ML-r2SCAN with spin–orbit coupling gives NaAgTiF6 (P312) a valence-band spin splitting of 1.14 meV.
ML-r2SCAN with spin–orbit coupling predicts that Fr2KScI6 (Fm-3m) has a valence-band spin splitting of 0.00 meV.
ML-r2SCAN with spin–orbit coupling predicts that C12H11ClO2 (P21) has a valence-band spin splitting of 0.01 meV.
ML-r2SCAN with spin–orbit coupling predicts that CaTi(PO4)2 (C2/m) has a valence-band spin splitting of 0.00 meV.